Predictions of a model fitted to DFT for possibly hypothetical materials (not calculations)

[ML-r²SCAN+rVV10] Ba2Sn2Sb2F [I4/mmm]: elastic constant (C66) = 30.1 GPa
[ML-r²SCAN] Ti5AlZn4 [P4/mmm]: elastic constant (C66) = 76.8 GPa
[ML-r²SCAN] Cs4Hf3O7(O2) [P2_1/m]: elastic constant (C66) = 22.4 GPa
[ML-r²SCAN] La4MgY3 [I4/mmm]: elastic constant (C66) = 14.9 GPa
[ML-r²SCAN] HfGa3 [I4/mmm]: elastic constant (C66) = 114.1 GPa
[ML-r²SCAN] PdAgZn [Cm]: elastic constant (C66) = 49.9 GPa
[ML-r²SCAN] AuGaTe2 [I-42d]: elastic constant (C66) = 29.4 GPa
[ML-r²SCAN+rVV10] LaMnNiS2F9 [P21/c]: elastic constant (C66) = 22.3 GPa